ML-r2SCAN gives CsCu5AuP2 (Cm, monoclinic) an interband contribution to ε2 at 2 eV of 11.